Surrogate-model predictions

estimated r2SCAN+rVV10 gives orthorhombic RuGa2(111) with a fcc Cu(100) overlayer (remark: this method failed a lab check: work of separation) a work of separation of 2.86 J/m². estimated r2SCAN+rVV10 predicts that I-42d AgInTe2(110) on Fm-3m PbTe(110) has a work of separation of 0.67 J/m². estimated r2SCAN+rVV10 gives P63/mmc Ti2AlN(0001) on P-31m Li2ZrF6(10-10) (remark: this method failed a lab check: work of separation) a work of separation of 0.58 J/m². estimated r2SCAN+rVV10 gives rhombohedral La4Ti3O12(0001) with a cubic BaMoO3(100) overlayer (remark: this method failed a lab check: work of separation) a work of separation of 1.61 J/m². estimated r2SCAN+rVV10 gives Fm-3m Ni(100) on Pm-3m ThTe(110) a work of separation of 3.18 J/m². estimated r2SCAN+rVV10 predicts that P-3m1 MgAl2C2(0001) on Fm-3m K2Te(110) has a work of separation of 0.4 J/m². estimated r2SCAN+rVV10 predicts that YSi(111) (CrB structure) with a Ru(0001) overlayer (remark: this method has passed no lab check, and failed one on pairs that react) has a work of separation of 3.56 J/m². estimated r2SCAN+rVV10 predicts that rhombohedral KYS2(10-14) with a TiO2(101) (P42/mnm) overlayer has a work of separation of 0.75 J/m².